# Learned estimates of DFT results for real and hypothetical materials

AlCa2PdSb (No. 166) / ML-r²SCAN / volume-normalized absorption cross section of a small nanosphere in water (400–700 nm) 16 μm²/μm³
BrCa2Cl6Co2I (No. 9) / ML-r²SCAN+U+rVV10 / E(VB) − E(VB−1) in the spin channel of the valence-band maximum 0.01 eV
SrMn2Te3 (Cmcm) / ML-r²SCAN+rVV10 / fractional change in magnetic moment per fractional change in volume 0.2
CaIr3Ge7 (R-3c) / ML-r²SCAN / Fermi-surface rms average of vF 3.7 ×10⁵ m/s
Ag2Ba4Li3Zn3 (No. 165) / ML-r²SCAN / cohesion energy 2.1 eV/atom
Ag2HgSiS4 (Pmn21), (100) surface, from the bulk band edges / ML-HSE / conduction band minimum below the vacuum level 4.5 eV
P63/mmc Nb2GaC(0001) on R-3 ZnPtF6(01-12) / ML-r²SCAN+rVV10 / shortest interfacial contact distance 2.0 Å
KBa2SO2F5 (P21/m) / ML-r²SCAN with spin–orbit coupling / Eg (r2SCAN+SOC) 4.7 eV